Predictions of a model fitted to DFT for possibly hypothetical materials:

[ML-r²SCAN] amorphous P60Ta21Mn19 oxide (remark: a learned potential made the glass): static dielectric constant = 9.6
[ML-r²SCAN] non-crystalline B₀.₅Sr₀.₅O₁.₂₅ (remark: a learned potential made the glass): static dielectric constant = 9.3
[ML-r²SCAN] non-crystalline Y₀.₅₄Ba₀.₂₈Bi₀.₁₈O₁.₃₆ (remark: a learned potential made the glass): static dielectric constant = 17.4
[ML-r²SCAN] non-crystalline Te₀.₇₂As₀.₁₇Al₀.₁₁ (remark: a learned potential made the glass): static dielectric constant = 25.6
[ML-r²SCAN] non-crystalline calcium silicon oxynitride (Si/(Ca+Si) = 0.38, N/(N+O) = 0.36) (remark: a learned potential made the glass): static dielectric constant = 12.5
[ML-r²SCAN] amorphous Zn49Ge32W19 oxide (remark: a learned potential made the glass): static dielectric constant = 10.7
[ML-r²SCAN] amorphous Cu63Ba25Si7Hf5 oxynitride with 36% N (remark: a learned potential made the glass): static dielectric constant = 14.8
[ML-r²SCAN] non-crystalline Te₀.₄₃Ge₀.₃₈As₀.₁₉ (remark: a learned potential made the glass): static dielectric constant = 24.3